Within ML-r²SCAN+rVV10 shifted to the HSE06 gap, Fr18GeCl16F4 (space group C2/m, #12) is found to have a predicted onset above band gap of 0.404 eV.

AlZn2Ba2 (space group Cmmm, #65) was studied in ML-r2SCAN, where its rms Fermi velocity equals 5.14 ×10⁵ m/s.